Estimated by a model fitted to DFT

[ML-r²SCAN+rVV10] LaMg2(111) [Fd-3m] grown on NdHg(111) [Pm-3m]: work of interfacial separation = 1.83 J/m²
[ML-r²SCAN+rVV10] Pd3B(110) [Pnma] grown on OsSb2(101) [Pnnm] (remark: this method failed a lab check: work of separation): work of interfacial separation = 2.68 J/m²
[ML-r²SCAN+rVV10] Pnma GdGaO3(100) on P21/m HfSe3(001): work of interfacial separation = 0.65 J/m²
[ML-r²SCAN+rVV10] ZnS(10-10) [P6_3mc] [4H polytype] grown on KAuO2(010) [Pmmm]: work of interfacial separation = 0.26 J/m²
[ML-r²SCAN+rVV10] F-43m ZnS(110) on R-3 TiNb3O6(10-11): work of interfacial separation = 0.87 J/m²
[ML-r²SCAN+rVV10] P4/mmm MnGa(001) on F-43m ScPtSb(100) (remark: this method failed a lab check: work of separation): work of interfacial separation = 2.5 J/m²
[ML-r²SCAN+rVV10] P21/c MoO2(10-1) on R-3m PdCoO2(0001): work of interfacial separation = 2.69 J/m²
[ML-r²SCAN+rVV10] In(101) [I4/mmm] grown on Mo3Si(100) [Pm-3n]: work of interfacial separation = 2.78 J/m²
[ML-r²SCAN+rVV10] Ba(110) on N-ended Ta2N(−12−11) (ε-Fe2N structure) (remark: this method has passed no lab check, and failed one on pairs that react): work of separation (WoS) = 1.75 J/m²
[ML-r²SCAN+rVV10] TaB(010) [Cmcm] grown on FeB(001) [Pnma]: work of interfacial separation = 4.39 J/m²
[ML-r²SCAN+rVV10] F-43m TiPtGe(110) on Fm-3m Mg2Sn(110): work of interfacial separation = 2.01 J/m²
[ML-r²SCAN+rVV10] MoC(11-20) [P-6m2] grown on SiO2(101) [I-42d] (remark: this method failed a lab check: work of separation): work of interfacial separation = 2.35 J/m²